At the ML-r²SCAN+rVV10 level, HfSrAs2 (001) (#129) shows a surface formation energy of 0.54 J m-2.
At the ML-DFT (r2SCAN) level, Pd3W (111) (#131) shows a surface formation energy of 2.01 J m-2.
At the ML-r²SCAN+D4 level, tetragonal Ni2BaP4 (116) shows a surface formation energy of 0.78 J m-2.
At the ML-DFT (r2SCAN) level, Ag5Si3 (101) (#140) shows a surface formation energy of 0.66 J m-2.
According to ML-DFT (r2SCAN), the (110) surface of Zr2Nb5Al3B5 (P-4) has a surface formation energy of 2.56 J m-2.
According to ML-DFT (r2SCAN), the (214) surface of Sr2IrAgN (P4/mmm) has a surface formation energy of 0.89 J m-2.
At the ML-DFT (r2SCAN) level, Ta4CdMgO12 (010) (#65) shows a surface formation energy of 1.01 J m-2.
According to ML-DFT (r2SCAN), Au2PdTa (001) (#139) has a surface formation energy of 1.53 J m-2.
According to ML-DFT (r2SCAN), Tl3RbSe2 (001) (#12) has a surface formation energy of 0.12 J m-2.
According to ML-DFT (LDA), the (310) surface plane of Nb3Ge (triniobium germanide) (#82) has a surface formation energy of 2.52 J m-2.
At the ML-DFT (r2SCAN) level, Ir2MgSi (100) (#63) shows a surface formation energy of 1.79 J m-2.
At the ML-DFT (r2SCAN) level, MgCuYSe3 (120) (#63) shows a surface formation energy of 0.47 J m-2.
According to ML-DFT (r2SCAN), SnZn3Mg10NaSb9 (21-1) (#4) has a surface formation energy of 0.45 J m-2.
According to ML-r²SCAN+U+rVV10, CoLiSiO4 (121) (#74) has a surface formation energy of 2.10 J m-2.
According to ML-DFT (LDA), the (102) surface of BaCr2As2O (P4/mmm) has a surface formation energy of 1.02 J m-2.
According to ML-r²SCAN+rVV10, the (0001) surface plane of MoSeS (molybdenum sulfoselenide) (#160) has a surface formation energy of 0.19 J m-2.